- CeZrGe2NbP7 (Cmm2): ML-DFT-HSE06 predicted bandgap 0.00 eV
- Bi2S3 (C2/m): ML-DFT-r2SCAN isotope-pure κph at T = 300 K, averaged over directions (BTE, r2SCAN) 1.24 W/m·K
- Mo3Ge (100) on top of tetragonal GeO2 (100): ML-r2SCAN+rVV10 with HSE06 band edges (remark: this method failed a lab check) ΦBn 0.07 eV
- Im-3m Nb(110) on P-3m1 MgBe2N2(0001): ML-r2SCAN+rVV10 (remark: this method failed a lab check) work of separation 1.43 J m-2